ML estimates for materials that may not exist (not calculations)

monoclinic ScAlCrMoRh₂O₁₂ (Cm), at 300 kelvin; ML-r2SCAN meta-GGA; isotopically pure lattice thermal conductivity 8.5 W/(m K)
orthorhombic Rb₃AgO₂ (Ibam), at 300 kelvin; ML-r2SCAN meta-GGA; isotopically pure lattice thermal conductivity 1.13 W/(m K)